1. a-Ge9S49Sb36Se6: ML-r2SCAN with HSE06's shift (remark: a learned potential made the glass; this method failed a lab check) estimated Eg (Tauc) 1.48 eV
2. Ag2ZnSiS4 (space group Pmn21), Ag migration by the interstitial mechanism, charge: 1, path: the easiest: ML-r2SCAN on a learned potential's paths barrier height for migration 0.14 eV
3. a-Si51W49: ML-r2SCAN (remark: a learned potential made the glass) energy of formation ΔEf 0.11 eV per atom
4. rhombohedral CsICl2(10-11) grown on orthorhombic YF3(010), lattice match 2: ML-r2SCAN+rVV10 with HSE06 band edges VBO (CsICl2 relative to YF3) 3.97 eV
5. Ti3Y on an a-HfO2 substrate: ML-r2SCAN (remark: a learned potential made the glass; this method failed a lab check) WF_eff 3.35 eV
6. GaNi2O7ScSr2 (space group Ima2): ML-r2SCAN+U electron effective mass 0.77 m_e
7. a-As26Ga18Se14Si42: ML-r2SCAN+D3 (remark: a learned potential made the glass) per-atom formation energy -0.27 eV per atom
8. InGaAs (43.75% In)/GaSb interface, (001) orientation, at the in-plane lattice constant of In0.125Al0.875Sb: ML-HSE06 + SOC (remark: this method failed a lab check) CBO (GaSb relative to In0.4375Ga0.5625As) 0.77 eV
9. LaAl7Ge24RhSe7 (space group Amm2): ML-r2SCAN bare plasma frequency ωpl 1.34 eV
10. Ca3Nb4C3Cl2O18 (space group P-1): ML-r2SCAN estimated band-gap energy 3.00 eV
11. AlRh2Zn (space group Fm-3m): ML-r2SCAN modulus of rigidity (G) 107 GPa
12. crystalline ReC on an a-ZrO2 substrate: ML-r2SCAN (remark: a learned potential made the glass; this method failed a lab check) WF_eff 4.28 eV